Surrogate-model predictions

{"compound": "Rh(100) [Fm-3m] covered by Pt(110) [Fm-3m]", "method": "ML-estimated r2SCAN+rVV10", "interface separation energy [J m⁻²]": 4.7}
{"compound": "Bi4Se3(0001) [R-3m] covered by VB(001) [Cmcm]", "method": "ML-estimated r2SCAN+rVV10", "interface separation energy [J m⁻²]": 1.8}
{"compound": "Pm-3m NiAl(110) on I4/m Ga2Te5(100)", "method": "ML-estimated r2SCAN+rVV10", "remark": "this method failed a lab check: work of separation", "interface separation energy [J m⁻²]": 0.7}
{"compound": "RbLaS2(10-14) [R-3m] covered by WN(10-10) [P-6m2]", "method": "ML-estimated r2SCAN+rVV10", "remark": "this method failed a lab check: work of separation", "interface separation energy [J m⁻²]": 0.8}